At the ML-r2SCAN+rVV10 with HSE06 band edges level, orthorhombic PtGe (001) on an orthorhombic Sc₂Te₃ (001) substrate (remark: this method failed a lab check) shows a hole barrier of 0.11 eV.

At the ML-r2SCAN+rVV10 with HSE06 band edges level, P63/mmc C(0001) on Pm-3m RbAu(110) (remark: this method failed a lab check) shows a hole barrier of -0.40 eV.